Surrogate-model predictions

Q: What does ML-r²SCAN+rVV10 give for I41/amd Sn(100) on P-4m2 InGaAs2(100) [zincblende (110)] (remark: this method failed a lab check: work of separation)?
A: The work of separation is 0.84 J m-2.

Q: What does ML-r²SCAN+rVV10 give for the SnTe(100)/BeO(11-20) interface?
A: The work of separation is 0.31 J m-2.

Q: What does ML-r²SCAN+rVV10 give for P63/mmc Sm(0001) on C2/m CuAl(10-1)?
A: The work of separation is 2.79 J m-2.

Task: estimate the ML-r²SCAN+rVV10 result for the Co2MnSi(110)/InSb(110) interface (remark: this method failed a lab check: work of separation).
Answer: work of separation 1.79 J m-2

Task: estimate the ML-r²SCAN+rVV10 result for the HfRu(100)/Rh(100) interface.
Answer: work of separation 5.88 J m-2

Task: estimate the ML-r²SCAN+rVV10 result for a film of Y(0001) on SiO2(101) (α-cristobalite type) (remark: this method failed a lab check: a work of adhesion's change between two substrates).
Answer: work of separation 0.92 J m-2

Q: What does ML-r²SCAN+rVV10 give for a film of Ni(001) on Ga2O3(11−20) (corundum type) (remark: this method failed a lab check: a work of adhesion's change between two substrates)?
A: The work of separation is 2.05 J m-2.

Task: estimate the ML-r²SCAN+rVV10 result for Fm-3m LiF(100) on F-43m NdPdBi(110).
Answer: work of separation 0.45 J m-2

Task: estimate the ML-r²SCAN+rVV10 result for the c-BN(110)/tetragonal ZrO2(100) interface.
Answer: work of separation 2.38 J m-2

Q: What does ML-r²SCAN+rVV10 give for the Ru(10-10)/CaSnF6(11-20) interface (remark: this method failed a lab check: work of separation)?
A: The work of separation is 0.77 J m-2.

Task: estimate the ML-r²SCAN+rVV10 result for the TiSe(10-10)/Os(10-11) interface.
Answer: work of separation 3.47 J m-2

Q: What does ML-r²SCAN+rVV10 give for the LaCd(111)/PaAs(100) interface?
A: The work of separation is 1.54 J m-2.

Q: What does ML-r²SCAN+rVV10 give for the Na(110)/LaSe(100) interface?
A: The work of separation is 0.42 J m-2.

Task: estimate the ML-r²SCAN+rVV10 result for Re(0001) on HfSi(210) (FeB structure) (remark: this method has passed no lab check, and failed one on pairs that react).
Answer: work of separation 4.3 J m-2

Task: estimate the ML-r²SCAN+rVV10 result for the Pt2Si(100)/NaYS2(10-14) interface (remark: this method failed a lab check: work of separation).
Answer: work of separation 0.97 J m-2

Q: What does ML-r²SCAN+rVV10 give for P21/c MoO2(10-1) on P63/mmc Zr(0001)?
A: The work of separation is 3.86 J m-2.